Calculated results with some random noise added

Q: What does approximate hybrid DFT (HSE06) give for the gallium-fluorine pair (Ga_Hf–F_O) in ordered Hf0.5Zr0.5O2 [Pc, #7] (an ordered alloy) (remark: the host may rearrange around F_O–Ga_Hf(-2))?
A: The charge-state transition level (0/2−) referenced to the VBM is 4.87 eV.

Q: What does approximate hybrid DFT (HSE06) give for a native oxygen interstitial (O_i) in corundum (alumina)?
A: The charge-state transition level (+/0) referenced to the VBM is 0.75 eV.

Task: estimate the approximate hybrid DFT (HSE06) result for the vacancy-zirconium pair (V_Si–Zr_Si) in alpha-quartz silica (remark: Zr_Si–v_Si(-2) can rearrange into a lower defect; Zr_Si–v_Si(-2) may not be converged; Zr_Si–v_Si(-4) can rearrange into a lower defect; Zr_Si–v_Si(-4) has rearranged away from the named sites; Zr_Si–v_Si(-4) may not be converged; Zr_Si–v_Si can rearrange into a lower defect).
Answer: charge-state transition level (2−/4−) referenced to the VBM 5.74 eV